Estimates, from a fitted model

compound | ML-estimated microhardness [GPa]
Sr3Co2S8 = 3.05
Sr0.71Na0.29O2 = 3.05
CoPb = 4.29
Ti0.8Rb0.2C = 15.0
hexagonal Nd0.75Dy0.25 (P63/mmc) = 0.493
Mn3(SbO4)2 = 7.4
Ba2Cu2GeS5 = 3.02
Ru0.7Fe0.3B = 13.2
CsDy2H5C9 = 3.19
O7TeZn4 = 6.7
Nb0.95O0.05 = 2.35
CrFeMnNiZr = 6.7
PdSrZn = 2.68
AgSe27Si6Tl5 = 1.23
ScB4 = 31.9
O5Sr2Tb2 = 6.7
HoNbTi = 2.04
Yb0.56Eu0.44Sc2Al3 = 3.62
Eu0.64La0.36Pd3 = 2.80
EuCSO2 = 3.69
AlNbSn2V2 = 4.84
Ga2MgSi2 = 4.23
Cr0.12Mn2.88B4 = 17.2
cubic HfLaNbVZr (Im-3m) = 2.74